Machine-learning estimates for real and hypothetical materials (not first-principles results)

ML-RPBE gives the (11-29) facet of Th3Pt4 (R-3) an adsorption energy of C by RPBE of 2.6 eV.
ML-r2SCAN+rVV10 gives the Ta2O5(111) (B-type pentoxide structure)/Tl(0001) interface (remark: this method failed a lab check) a work of separation of 0.4 J/m².